A machine-learned model estimated all of the following values to approximate the stated functional; they are not calculations or measurements. Some random noise has been added.

Next is an interstitial B atom directly beside a single Ti vacancy in SrTiO3 (I4/mcm), where ML-estimated HSE06 puts the neutral binding energy (referenced to the two isolated neutral defects, positive if pairing is favoured) at about 8.35 eV.
The binding energy obtained with ML-estimated HSE06 for a complex of Mo at an interstitial site and an extra Cr atom between lattice sites at nearest-neighbour separation in GaN (remark: all defects neutral) is about 2.40 eV.
Next is an interstitial Sc atom adjacent to the S_O substitutional defect in α-Al2O3, where ML-estimated HSE06 puts the complex binding energy (sum of the two neutral formation energies minus that of the neutral pair) at 0.1 eV.
With exchange and correlation described by ML-estimated HSE06, the pairing energy (isolated neutral defects minus neutral pair, positive if bound) for ZnSe (F-43m) with an interstitial Au atom sitting right next to a single Zn vacancy is 3.1 eV.
We consider a single Cu atom replacing Hf in the first coordination shell of the Si_O substitutional defect in HfZrO4, for which the ML-estimated HSE06 association energy (energy released on pairing, with all species neutral) is about 5.08 eV.
What does ML-estimated HSE06 give for the pair binding energy (energy of the isolated neutral defects minus that of the neutral pair) of the nearest-neighbour configuration of N at an interstitial site and the W interstitial in anatase TiO2? about 3.8 eV.
If ML-estimated HSE06 is used for a pair of adjacent defects in LaAlO3 (R-3c) comprising the Ru-on-La substitution and interstitial vanadium, the resulting binding energy (neutral pair relative to its separate neutral parts, positive if bound) is 6.0 eV.
What does ML-estimated HSE06 give for the defect-pair binding energy of substitutional Zr on the Ti site and interstitial O on neighbouring sites in anatase TiO2 (remark: all defects neutral)? 0.6 eV.
As for the nearest-neighbour configuration of the Cl_i defect and interstitial Zr in bixbyite Sc2O3, the neutral binding energy (referenced to the two isolated neutral defects, positive if pairing is favoured) with ML-estimated HSE06 comes out at 4.8 eV.
The entry for a vacant N site as a nearest neighbour of Ni substituting for B in BN (P63/mmc) records the ML-estimated HSE06 pair binding energy (neutral charge states, negative if unbound) as 4.6 eV.
For the nearest-neighbour configuration of one As atom in place of a host S atom and substitutional P on the S site in bulk 2H-WS2, the complex binding energy (sum of the two neutral formation energies minus that of the neutral pair) expected from ML-estimated HSE06 is 0.50 eV.
In this work, the binding energy (cost of moving the two defects far apart, all species neutral) for Ga substituting for Ce as a nearest neighbour of the C-on-Ce substitution in CeO2 at the ML-estimated HSE06 level is 2.09 eV.
